Estimated by a model fitted to DFT

P4/mmm Ba2Nb5O9(001) on I41/amd Sn(110); ML-predicted r²SCAN+rVV10; ideal work of separation: 1 J/m2
monoclinic NdSe$_2$(100) on cubic MgS(100); ML-predicted r²SCAN+rVV10; ideal work of separation: 0.4 J/m2